ML-r2SCAN + spin-orbit coupling gives monoclinic Sr2(PO4)Cl (P21/c) a r²SCAN bandgap including SOC of 5.8 eV.
ML-r2SCAN + spin-orbit coupling predicts that CaMg14ZnO16 (Pmmm) has a r²SCAN bandgap including SOC of 4.2 eV.
ML-r2SCAN + spin-orbit coupling predicts that trigonal KNaGa2O(BO3)2 (P-31c) has a r²SCAN bandgap including SOC of 4.4 eV.
ML-r2SCAN + spin-orbit coupling predicts that orthorhombic BaI4 (C2221) has a r²SCAN bandgap including SOC of 1.5 eV.
ML-r2SCAN + spin-orbit coupling predicts that orthorhombic PbIn2S4 (Cccm) has a r²SCAN bandgap including SOC of 2.1 eV.
ML-r2SCAN + spin-orbit coupling gives monoclinic NaBiO3 (C2/m) a r²SCAN bandgap including SOC of 1.6 eV.
ML-r2SCAN + spin-orbit coupling gives monoclinic KYP2O7 (P21/c) a r²SCAN bandgap including SOC of 6.0 eV.
ML-r2SCAN + spin-orbit coupling gives Te2Cl2 (P21/c) a r²SCAN bandgap including SOC of 1.4 eV.